Machine-learning estimates for known or invented materials:

- trigonal Ni3Ir2Ga6 (P-3m1), (0001) facet: ML-RPBE adsorption energy of atomic hydrogen at the GGA-RPBE level -0.3 eV